Surrogate-model predictions

With surrogate HSE06, we obtain for the Re_Mo-Na_i complex in 2H-MoS2 a binding energy at E_F = mid-gap of -0.38 eV.